compound, symmetry, case, theory, remark, result
V2Si4S13, No. 4, "(210) surface plane, from the bulk band edges", ML-r2SCAN+rVV10, -, valence band maximum below the vacuum level 6.3 eV
cubic Ti3AlC(100)/orthorhombic ZnSiN2(010) stack, -, -, ML-r2SCAN+rVV10 with HSE06 band edges, this method failed a lab check, Schottky barrier Φn 1.9 eV
Cu5O2(AsO4)2, P-1, -, ML-r2SCAN and HSE06, -, static dielectric constant 9
Ba7GeS15, No. 11, "barium vacancy, optimal growth conditions for forming the defect", ML-r2SCAN+rVV10 with HSE06 band edges, further charges may be stable, ΔHf (EF = E_VBM + Eg/2) 0.9 eV
a-Al-Ta-Ti-O (cation ratio Al:Ta:Ti = 85:8:7), -, -, ML-r2SCAN, a learned potential made the glass, static dielectric constant 10
Sr2GaAsO, P21/m, at 300 K, ML-r2SCAN+rVV10, -, lattice thermal conductivity κl in the absence of isotopic disorder 2.9 W m-1 K-1
Nb3Ge/GaN(0001) Schottky junction, -, -, ML-r2SCAN with HSE06 band edges, this method failed a lab check, Schottky barrier Φn 0.7 eV
GdGa3(BO3)4, No. 155, -, ML-HSE06, -, formation enthalpy -2.5 eV atom⁻¹
amorphous aluminum silicon tungsten oxide (Al0.54Si0.31W0.15O1.88), -, -, ML-r2SCAN with HSE06's shift, a learned potential made the glass; this method failed a lab check, predicted E_Tauc 4.6 eV
K2AgAuH6, No. 139, -, ML-r2SCAN, -, mh* 0.4 m_e
Ca2Tb2Hf2O9, Pbcn, "Hf on Tb's site, in the growth that favours it most", ML-r2SCAN with HSE06 band edges, further charges may be stable, ΔHf (EF = E_VBM + Eg/2) -1.2 eV
monolayer BiOI on NiSi2(111), -, -, ML-r2SCAN+rVV10, -, unrelaxed work of adhesion 0.3 J m-2
InP0.875As0.125–Al0.25In0.75P heterointerface on InP(001), -, -, ML-HSE06 + SOC, this method failed a lab check, valence band lineup (InAs0.125P0.875 measured from In0.75Al0.25P) 0.1 eV
film of trigonal MgAl2C2(0001) on trigonal BaMg2As2(0001), -, -, ML-r2SCAN+rVV10, this method failed a lab check, work of separation 1.0 J m-2
CuPd(110)/Mg-terminated KMgF3(001) (cubic perovskite type), -, -, ML-r2SCAN+rVV10, this method failed a lab check, work of separation 0.6 J m-2
"a-B0.143C0.714N0.143:H (30 at.% H, density 2.918 g/cm³)", -, -, ML-r2SCAN+rVV10, a learned potential made the glass, formation energy E_f 0.2 eV atom⁻¹